Surrogate-model predictions

the TiAl(110) [P4/mmm]/VNi3(101) [I4/mmm] interface was studied in ML-estimated r2SCAN+rVV10, where its work of separation (WoS) equals 4.58 J/m2. Within ML-estimated r2SCAN+rVV10, an Au(001)/GaPO4(01−12) (berlinite type) stack (remark: this method failed a lab check: a work of adhesion's change between two substrates) is found to have an interfacial cleavage energy of 0.63 J/m2. a Cu(001)/GeO2(100) (rutile structure) stack was studied in ML-estimated r2SCAN+rVV10 (remark: this method failed a lab check: a work of adhesion's change between two substrates), where its interfacial cleavage energy equals 0.88 J/m2. the B(11-20) [R-3m]/CaZnF4(001) [I41/a] interface was studied in ML-estimated r2SCAN+rVV10, where its work of separation (WoS) equals 1.45 J/m2. a CuZn(110)/Si-ended Ti3SiC2(0001) (312 MAX type) stack was studied in ML-estimated r2SCAN+rVV10 (remark: this method has passed no lab check, and failed one on pairs that react), where its interfacial cleavage energy equals 2.69 J/m2. Within ML-estimated r2SCAN+rVV10, the Cs2ZrCl6(110) [Fm-3m]/AlInAs2(112) [P-4m2] [zincblende (110)] interface is found to have a work of separation (WoS) of 0.19 J/m2. the Al(110) [Fm-3m]/ZrTe(10-11) [P-6m2] interface was studied in ML-estimated r2SCAN+rVV10, where its work of separation (WoS) equals 1.83 J/m2. the BeSe(111)A [F-43m]/BaMg2P2(0001) [P-3m1] interface was studied in ML-estimated r2SCAN+rVV10, where its work of separation (WoS) equals 0.96 J/m2. Within ML-estimated r2SCAN+rVV10, Fm-3m SrTe(100) on I41/a CaZnF4(001) is found to have a work of separation (WoS) of 0.68 J/m2. Within ML-estimated r2SCAN+rVV10, the Ir(100) [Fm-3m]/NbBO4(110) [I41/amd] interface (remark: this method failed a lab check: work of separation) is found to have a work of separation (WoS) of 1.61 J/m2. I4/mmm MoSi2(001) on Fm-3m CdO(100) was studied in ML-estimated r2SCAN+rVV10 (remark: this method failed a lab check: work of separation), where its work of separation (WoS) equals 3.09 J/m2. the HfSiS(001) [P4/nmm]/BaPd(111) [Cmcm] interface was studied in ML-estimated r2SCAN+rVV10, where its work of separation (WoS) equals 0.96 J/m2. Within ML-estimated r2SCAN+rVV10, the YMg(100) [Pm-3m]/CoSi(100) [P213] interface is found to have a work of separation (WoS) of 3.07 J/m2. the MgF2(101) [P42/mnm]/Li2Te(111) [Fm-3m] interface was studied in ML-estimated r2SCAN+rVV10, where its work of separation (WoS) equals 0.44 J/m2. the Ru(10-10) [P63/mmc]/Ta2Ni(110) [I4/mcm] interface was studied in ML-estimated r2SCAN+rVV10, where its work of separation (WoS) equals 6.67 J/m2. the Cu(111) [Fm-3m]/CdTe(111)B [F-43m] interface was studied in ML-estimated r2SCAN+rVV10 (remark: this method failed a lab check: work of separation), where its work of separation (WoS) equals 1.42 J/m2. Within ML-estimated r2SCAN+rVV10, the SnF4(001) [I4/mmm]/KSnAs(10-10) [P63mc] interface is found to have a work of separation (WoS) of 0.74 J/m2. Within ML-estimated r2SCAN+rVV10, the Ni(111) [Fm-3m]/Ta2O5(100) [C2/c] interface (remark: this method failed a lab check: work of separation) is found to have a work of separation (WoS) of 1.18 J/m2. Within ML-estimated r2SCAN+rVV10, the RbHoS2(10-14) [R-3m]/InP(110) [F-43m] interface is found to have a work of separation (WoS) of 0.62 J/m2. Within ML-estimated r2SCAN+rVV10, the Ru(0001) [P63/mmc]/Y2BiO2(101) [I4/mmm] interface is found to have a work of separation (WoS) of 1.91 J/m2. Within ML-estimated r2SCAN+rVV10, the Na(100) [Im-3m]/Ta2GaC(0001) [P63/mmc] interface is found to have a work of separation (WoS) of 1.43 J/m2. Within ML-estimated r2SCAN+rVV10, Fm-3m Al(100) on Pm-3m Fe4N(111) is found to have a work of separation (WoS) of 3.82 J/m2. Within ML-estimated r2SCAN+rVV10, the PaAs2(001) [P4/nmm]/PdCoO2(0001) [R-3m] interface is found to have a work of separation (WoS) of 3.95 J/m2. Within ML-estimated r2SCAN+rVV10, the HfPdSn(100) [F-43m]/Xe(100) [Fm-3m] interface is found to have a work of separation (WoS) of 0.33 J/m2.